Ge8Mn [I4/mmm]
functional: ML-r2SCAN
average interband ε₂ between 800 and 2500 nm: 64.4

Ge17Ti2 [P63/mmc]
functional: ML-r2SCAN
average interband ε₂ between 800 and 2500 nm: 31.3

Cu2Cr3TaS8 [Pmc21]
functional: ML-r2SCAN
average interband ε₂ between 800 and 2500 nm: 5.6

BaCa2N6 [P6/mmm]
functional: ML-r2SCAN
average interband ε₂ between 800 and 2500 nm: 14.3

CeH5Zn [Imm2]
functional: ML-r2SCAN
average interband ε₂ between 800 and 2500 nm: 2.7

I4SeSr4 [C2/m]
functional: ML-r2SCAN+rVV10
average interband ε₂ between 800 and 2500 nm: 2.7

CrV2W [R-3m]
functional: ML-r2SCAN
average interband ε₂ between 800 and 2500 nm: 40.9

GeIrSr [Imma]
functional: ML-r2SCAN
average interband ε₂ between 800 and 2500 nm: 27.5

Ba2Ge4Mo3Si [P4/nmm]
functional: ML-r2SCAN
average interband ε₂ between 800 and 2500 nm: 21.5

AlPd2Sr [Pnma]
functional: ML-r2SCAN
average interband ε₂ between 800 and 2500 nm: 31.9

Au2Li3Ta [Cmmm]
functional: ML-r2SCAN
average interband ε₂ between 800 and 2500 nm: 37.3

Cu6MgSe6 [Immm]
functional: ML-r2SCAN
average interband ε₂ between 800 and 2500 nm: 14.4